compound, symmetry, system, functional, result
Sc₆Ru₅Zn, #71, (001) surface plane, an ML model of the study of adsorption in HSE06+D4 (starting from r2SCAN's structures), HSE06-D4 E_ad of H -1.31 eV
Li₇Cu₅, #12, (131) surface plane, an ML model of the study of adsorption in HSE06 (starting from r2SCAN+rVV10's structures), E_ad of S using HSE06 -2.52 eV